Rough figures, taken from calculations and perturbed at random.

Approximate r²SCAN with HSE06 band edges n-SBH for VPt in contact with GaSb(001) (remark: this method failed its lab check): 0.43 eV.
Question: For a-LuScO3 on top of 4H-SiC (remark: a learned potential made the glass), what is the valence-edge offset (barrier for holes) in approximate r²SCAN with hybrid band edges? Answer: about 2.6 eV.
Approximate r²SCAN puts the band line-up shift (Si0.5Ge0.5 minus Si) for O_i at the Si0.5Ge0.5/Si(111) heterointerface (impurity sheet density 0.65×10¹⁴ cm⁻²) (remark: the alloy is an ordered stand-in) at 0.00 eV.
The work of separation without relaxation obtained with approximate r²SCAN+rVV10 for a Pb(111) contact to monolayer SnS2 is about 0.54 J/m^2.
Next is Mg on Si's site next to interstitial Cu in α-quartz SiO2 (P3221) (remark: Mg_Si–Cu_i(+1) can rearrange into a lower defect; Mg_Si–Cu_i(0) can rearrange into a lower defect; Mg_Si–Cu_i can rearrange into a lower defect), where approximate PBE0 puts the donor level (+/0) above E_v at 1.4 eV.
For migration of the Fe interstitial in bixbyite In2O3 (Ia-3, q=+2, unpaired electrons: 4), the ΔE_m for 3D migration expected from approximate r²SCAN is 0.7 eV.
Entry for the complex formed by Zr-site Sc and Zr-site Hf in baddeleyite (ZrO2): approximate HSE06 transition level (2+/0) above E_v = about 0.3 eV.
Evaluating the partitioning energy (bulk In0.5Al0.5P minus bulk In0.5Ga0.5P) for S in place of P at the interface of In0.5Al0.5P on In0.5Ga0.5P(001) (1.55×10¹⁴ per cm²) with approximate r²SCAN gives -0.04 eV.
For the vacancy formation energy of Al-vacancy-assisted migration of Al-site Ag in fcc Al (Fm-3m), approximate r²SCAN yields about 0.16 eV.
We report the approximate HSE06 double acceptor level (−/2−) above E_v for C on O's site next to W on Hf's site in monoclinic HfO2 (P21/c) (remark: C_O–W_Hf can rearrange into a lower defect) as about 4.81 eV.
The approximate r²SCAN functional places the ΔE relative to the closest pair (lowest found, q = +2, d = 4.45 Å) for the complex formed by Hf-site Ta and O-site F in ordered Hf0.5Zr0.5O2 (Pc, alloy with ordered site occupancy) at -0.07 eV.
For the complex formed by Si-site Sc and C-site B in 4H-SiC (remark: B_C–Sc_Si can rearrange into a lower defect), approximate HSE06 gives the acceptor level (0/−) above E_v as about 1.5 eV.
